Properties predicted by machine learning for known or invented materials (not simulated directly)

When Mg2Cu on top of 4H-SiC(0001) is calculated with ML-r2SCAN with HSE06 band edges (remark: this method failed a lab check), the Ec − EF at the interface is 1.31 eV.
When a film of Nb3Si2(100) [P4/mbm] on MoSe2(0001) [P63/mmc] is calculated with ML-r2SCAN+rVV10 (remark: this method failed a lab check), the work of separation (WoS) is 1.32 J m⁻².
When Nb2Se3(10-1) [P21/m] deposited on HfO2(101) [P42/nmc] is calculated with ML-r2SCAN+rVV10 with HSE06 band edges (remark: this method failed a lab check), the Ec − EF at the interface is 2.68 eV.
We ran ML-r2SCAN+rVV10 with HSE06 band edges on Pnma NiSi(011) on C2/m BTe(20-1) (remark: this method failed a lab check) and found that its Ec − EF at the interface is 1.05 eV.